Within ML-r²SCAN+rVV10 shifted to the HSE06 gap, TbLuBr₃ in No. 55 is found to have an α_dir(589 nm) of 17 per μm.